ML-hybrid DFT (HSE06) gives Zn2GaSb3O11 (P-1) a predicted band gap of 3.02 eV. ML-r2SCAN with HSE06 band edges predicts that the NbIr/Cd₂SeTe(001) metal-semiconductor junction (remark: this method failed a lab check) has an electron barrier of 0.09 eV. ML-r2SCAN+D4 gives a (021)-oriented orthorhombic BaMnSc₂S₅ surface (Cmcm, No. 63) a surface energy of 0.75 J/m². ML-hybrid DFT (HSE06) predicts that Ba2SnP2SeO11 (P-1) has an electronic permittivity of 2.91. ML-DFT (r2SCAN) gives monoclinic PrNb₃O₉ (P2₁/c, No. 14) a hole mass of 5.2 m_e. ML-DFT (r2SCAN) gives the Sm–Si exchange defect in Ag₂SmSi₂ (#139) (charge: 0) an energy to exchange two nearby atoms of 4.26 eV. ML-HSE06+SOC predicts that the junction between In₀.₃₁₂₅Ga₀.₆₈₇₅As₀.₆₈₇₅P₀.₃₁₂₅ and Al₀.₉₃₇₅In₀.₀₆₂₅As, strained to GaAs (001) (remark: this method failed a lab check) has an electron barrier from the first layer into the second of 0.25 eV. ML-DFT (r2SCAN) predicts that triclinic K₄ZnSeTe₂ (P1̄, No. 2) (temperature: 300) has a mean lattice thermal conductivity with one isotope of each element at 300 K by the Boltzmann equation in r2SCAN of 0.51 W/(m K).